rhombohedral Ca3(GaO3)2 (#167), neutral calcium vacancy (V_Ca), Ca-rich by ML-r2SCAN → unrelaxed formation energy 10.6 eV
Cs10O3Br4 (I4/mmm) by ML-r2SCAN+rVV10 shifted to the HSE06 gap → onset of direct absorption at 10 per μm 4.39 eV